Estimates from a network trained on simulations for possibly hypothetical materials (not first-principles results).

At the ML-r2SCAN level, NiIn$_{2}$VN$_{4}$ (space group P2/c, monoclinic) shows a G-modulus of 74 GPa.